Rough figures, taken from calculations and perturbed at random

4H-SiC, Sc at a site normally held by Si directly beside H at an interstitial site
functional: approximate HSE06
neutral complex dissociation energy: 3.52 eV